Crystal  Space group  System  Theory  Remark  Result
BaSnO₃  Pm3̄m  hydrogen atom occupying an oxygen lattice site, defect formation energy minimized over growth conditions  ML-r2SCAN with HSE06 band edges  further charges may be stable  formation energy with Fermi level at valence band top (charge -1) 5.33 eV
TiNb₆Zn  R3̄m  -  ML-PBEsol  -  Young's modulus 113 GPa
Ti₂VTa  Fm3̄m  -  ML-r2SCAN  -  volume 17.0 Å³/atom
Mn₂Te₈IrPt₄  P4/nmm  -  ML-r2SCAN+rVV10  -  states at Fermi level 0.292 per eV per atom
CrCoPdZn  P4mm  -  ML-r2SCAN  -  resistivity times mean free path along best axis 13.5 ×10⁻¹⁶ Ω m²
Ca2As2O7  P-1  -  ML-r2SCAN + spin-orbit coupling  -  conduction spin splitting coefficient α 0.0000 eV Å
SrTi2Al6  P6/mmm  -  ML-r2SCAN  -  resistivity times mean free path 20.4 ×10⁻¹⁶ Ω m²
CaO₂  I4/mcm  -  ML-r2SCAN+rVV10  -  distance to the next conduction band 0.60 eV
Ba₃Cd₃Sb₃P₄  P1̄  (011̄) slab  ML-r2SCAN+rVV10  -  estimated gap at face 0.30 eV
SrTi₂Ir₂  I4/mmm  -  ML-r2SCAN  -  interband ε2 (3 eV) 12.1
LiMnLuS₄  Imma  -  ML-r2SCAN  -  hydrostatic bulk modulus 61 GPa
Y₃TaO₇  Cmmm  -  ML-r2SCAN + spin-orbit coupling  -  r2SCAN gap with the coupling 3.82 eV